MgCd12Fe3Se16 [P21]; ML-r²SCAN+rVV10 (remark: without LO-TO splitting); highest zone-center phonon 266 cm-1
Nd5Ir2 [C2/c]; ML-r²SCAN (remark: without LO-TO splitting); highest zone-center phonon 151 cm-1
SrCa(CO3)2 [P21/m]; ML-r²SCAN (remark: without LO-TO splitting); highest zone-center phonon 1533 cm-1
NiZrHfO6 [P42nm]; ML-r²SCAN+U (remark: without LO-TO splitting); highest zone-center phonon 779 cm-1